Estimates from a network trained on simulations

| Compound | Space group | Method | Remark | Highest Γ-point phonon frequency [cm^-1] |
|---|---|---|---|---|
| Cl2 Mo1 Na4 O2 | P-1 | ML-r²SCAN | without LO-TO splitting | 688 |
| Ge1 Se3 Si1 Te1 | P1 | ML-r²SCAN | without LO-TO splitting | 425 |